Estimates, from a fitted model

For each compound: ML-estimated refractive index; ML-estimated bandgap [eV]
Cs₂SBr₆ | 2.24, 2.19
Ca₃FeSi₂O₈ | 1.72, 3.54
Ca₅Y₄S₆O₂₉ | 1.68, 7.34
Al₀.₂₅Sc₀.₇₅N | 2.85, 1.86
In₅SiZnP₃As₄ | 3.32, 1.23
RbNaSiO₃ | 1.56, 6.01
Na₃CrAsCO₇ | 1.65, 3.03
KTiAlSe₄ | 2.44, 1.59
EuH₂NClO₃ | 1.79, 3.12
ZnFeRu₃O₈ [P6₃mc] | 2.67, 0.72
Li₂FeSnO₄ | 1.95, 2.20
SrTa2F12 | 1.45, 7.63
KSr₂BeFe₃O₈ | 2.03, 2.16
SbBrCl10 | 1.94, 2.43
CaTi(PO₄)₂ | 1.80, 3.44
Pb0.0825Ba0.2475Cd0.541Sr0.129F2 | 1.55, 6.43